Approximate values: calculated results with some random noise added.

Turning to cubic C(100) on top of SiO2(001) (P41212), the approximate r²SCAN+rVV10 with HSE06 band edges valence band offset (film relative to the substrate) amounts to about 3.05 eV.
Evaluating the valence band offset (film relative to the substrate) for Fddd BaAu2P4(001) on F-43m InSb(110) with approximate r²SCAN+rVV10 with HSE06 band edges gives -1.55 eV.
The approximate r²SCAN+rVV10 with HSE06 band edges prediction for the valence band offset (film relative to the substrate) of F-43m ZnS(111)A on P21/c BaO2H2(001) is about 1.88 eV.
Density functional theory with approximate r²SCAN+rVV10 with HSE06 band edges puts the valence band offset (film relative to the substrate) for Cmc21 K2Se3(010) on P4/nmm SnO(001) at -0.2 eV.
Going by approximate r²SCAN+rVV10 with HSE06 band edges, the valence band offset (film relative to the substrate) for P63/mmc MoS2(0001) on Fm-3m CeO2(111) should be 1.27 eV.
This section concerns R3m GeTe(11-20) on I-42d CuBS2(101), whose valence band offset (film relative to the substrate) in approximate r²SCAN+rVV10 with HSE06 band edges is about 1.27 eV.
We consider SrTiO3(110) on top of P(010), for which the approximate r²SCAN+rVV10 with HSE06 band edges valence band offset (film relative to the substrate) is about -3.2 eV.
The approximate r²SCAN+rVV10 with HSE06 band edges number for the valence band offset (film relative to the substrate) of MgAl2O4(100) on top of LiOH(001) is about 0.23 eV.
The short answer is that the approximate r²SCAN+rVV10 with HSE06 band edges valence band offset (film relative to the substrate) for Pm-3m RbHgF3(100) on Fm-3m Cs2ZrCl6(100) is 0.67 eV.
As for AuBr(001) on top of Ca4P2O(001), the valence band offset (film relative to the substrate) with approximate r²SCAN+rVV10 with HSE06 band edges comes out at about -0.2 eV.
If you need the valence band offset (film relative to the substrate) for GaP(110) on top of Ba2ZnBi2(011), approximate r²SCAN+rVV10 with HSE06 band edges gives about -1.8 eV.
The short answer is that the approximate r²SCAN+rVV10 with HSE06 band edges valence band offset (film relative to the substrate) for La3TaO7(110) on top of AgCuS(100) is about -1.64 eV.
The predicted valence band offset (film relative to the substrate) for InP(110) on top of BaZnF4(010), using approximate r²SCAN+rVV10 with HSE06 band edges, is about 4.39 eV.
The value we adopt for the approximate r²SCAN+rVV10 with HSE06 band edges valence band offset (film relative to the substrate) of PbSe(110) on top of YScO3(100) is about 2.55 eV.
